Predictions of a model fitted to DFT for materials that may not exist (not first-principles results)

LiSnCl₃(011̄8) surface (R3c, No. 161)
functional: ML-r2SCAN+D4
specific surface energy: 0.20 J/m^2

BaS₂(001) surface (I4/mmm, No. 139)
functional: ML-r2SCAN
specific surface energy: 0.35 J/m^2